Surrogate-model predictions

ML-estimated HSE06 predicts that a Na atom at an interstitial site next to a Ni interstitial in 4H-SiC in P63mc has a reaction energy gain for Na_i(+1) + Ni_i(-1) → Na_i–Ni_i(0) of 0.86 eV.
ML-HSE06 predicts that substitutional Hf on the La sublattice next to interstitial N in hexagonal La2O3 (remark: shallow levels aren't counted) has a charge transition level (+3/+2) below the conduction band minimum of 3.47 eV.
ML-HSE06 predicts that Ta on the B sublattice directly beside one Ga atom in place of a host B atom in h-BN (remark: shallow levels aren't counted) has a +2/+1 thermodynamic level (from VBM) of 2.2 eV.
surrogate HSE06 predicts that As on the Ga site paired with a vacancy on the As site in zinc-blende GaAs in F-43m has a binding energy evaluated at the conduction band's bottom of 1.39 eV.
estimated HSE06 gives magnesium substituting for gallium beside gallium in place of one zinc atom in InGaZnO4 in P2/m (an ordered alloy) (remark: shallow levels aren't counted) a +1/0 thermodynamic level (from VBM) of 0.05 eV.
surrogate HSE06 predicts that a nearest-neighbor pair of Lu in place of one Al atom and C on the N site in wurtzite AlN has a binding energy with the Fermi level at the valence band's top of 1.03 eV.
estimated HSE06 predicts that a nearest-neighbor pair of the P vacancy and substitutional Mn on the In sublattice in zinc-blende InP in F-43m (remark: shallow levels aren't counted) has a (+2/0) level measured from the valence band maximum of 0.41 eV.
estimated HSE06 gives In occupying one Ga site immediately neighbouring a single Ta atom replacing Ga in wurtzite GaN (remark: shallow levels aren't counted) an energy of the +1/0 transition above the valence band top of 2.99 eV.
estimated HSE06 predicts that the first-neighbour pair formed by Si at a site normally held by Hf and Re substituting for Hf in HfO2 in Pca21 has a fixed-charge binding energy (q = -5) of -0.45 eV.
ML-estimated HSE06 predicts that a vacancy on the silicon site next to interstitial iron in α-quartz SiO2 in P3221 (remark: shallow levels aren't counted) has a (0/-1) level measured from the valence band maximum of 4.02 eV.
surrogate r2SCAN gives vacancy-mediated Mo diffusion in Au in Fm-3m (fcc, on Au's site, paired with a vacancy of Au) a migration barrier of 1.09 eV.
ML-HSE06 gives the Na_Si-Te_N pair in β-Si3N4 (remark: shallow levels aren't counted) a CBM-referenced depth of ε(0/-2) of 3.19 eV.
ML-estimated r2SCAN predicts that vacancy-mediated Zn_N (V_N partner) in TaN in P-6m2 (WC-type) has a migration barrier of 4.79 eV.
ML-HSE06 gives the P_Al-V_O complex in theta-Al2O3 in C2/m a binding energy for P_Al(-2) + v_O(-1) + e⁻ → P_Al–v_O(-4) of 1.88 eV.
estimated r2SCAN predicts that chlorine hopping via vacancies in ZrN in Fm-3m (rock-salt, on N's site, paired with a vacancy of N) has a long-range migration barrier of 3.56 eV.
ML-predicted HSE06 gives a single N interstitial as a nearest neighbour of a vacant Si site in diamond cubic Si (remark: shallow levels aren't counted) a transition level for +1/0 relative to the VBM of 0.29 eV.